Surrogate-model predictions

compound & system & method & remark & ε(0/-1) − E_V [eV] \\
\hline
4H-SiC & Sc-on-C substitution next to the C interstitial & ML-estimated HSE06 & shallow levels aren't counted & 2.43 \\